Predictions of a model fitted to DFT for materials that may not exist (not simulated directly):

With ML-hybrid DFT (HSE06), we obtain for SmCuW6O12 in F222, #22 (remark: 4f levels left out) an estimated minimum direct energy gap of 1.50 eV.